ML estimates for known or invented materials (not first-principles results):

Compound, Space group, Method, Absorptive part of the interband relative permittivity at 5 eV
La2ZnSi6Hg21, "I4/mmm, no. 139", ML-r2SCAN, 3.9